Output of a DFT surrogate for materials that may not exist (not calculations):

ML-r2SCAN on a learned potential's paths run on Ag3TaTeSe3 in #160, silver interstitial migration, ion charge: 1, path: the easiest finished: activation energy for migration = 0.2 eV